Surrogate-model predictions

{"compound": "P-6m2 LiPd(0001) on P-3m1 Ti2O(10-10)", "method": "ML-predicted r2SCAN+rVV10", "work of separation [J/m²]": 4.3}
{"compound": "ZrAl3(001)/CaZn2As2(10-11) interface", "method": "ML-predicted r2SCAN+rVV10", "remark": "this method failed a lab check: work of separation", "work of separation [J/m²]": 1.26}